Machine-learning estimates, not calculations

With surrogate r2SCAN+rVV10, we obtain for a MAX-phase V2GaC (0001)/olivine-type Ca2GeO4 (010) stack (remark: this method failed a lab check: work of separation) an ideal work of separation of 1.49 J/m2.
With surrogate r2SCAN+rVV10, we obtain for R-3m Ba3P2O8(0001) on Cmc21 Si2N2O(100) an ideal work of separation of 0.67 J/m2.
Calculations on Fe (110)/rutile-structured GeO2 (110) with surrogate r2SCAN+rVV10 (remark: this method failed a lab check: a work of adhesion's change between two substrates) yield an ideal work of separation of 1.88 J/m2.
Calculations on a fcc Co (100)/orthorhombic Sr2Ge (010) stack with surrogate r2SCAN+rVV10 (remark: this method failed a lab check: work of separation) yield an ideal work of separation of 2.21 J/m2.
With surrogate r2SCAN+rVV10, we obtain for a rhombohedral Bi (01-12)/trigonal La2O3 (0001) stack (remark: this method failed a lab check: work of separation) an ideal work of separation of 0.41 J/m2.
Calculations on a tetragonal Ba2OTe (001)/hexagonal BaAgSb (10-10) stack with surrogate r2SCAN+rVV10 yield an ideal work of separation of 0.38 J/m2.
Calculations on a hexagonal MgB2 (10-10)/trigonal PtSe2 (0001) stack with surrogate r2SCAN+rVV10 yield an ideal work of separation of 1.16 J/m2.
With surrogate r2SCAN+rVV10, we obtain for P63/mmc Ta3AlC2(0001) on P4/mmm CoPt(101) an ideal work of separation of 5.23 J/m2.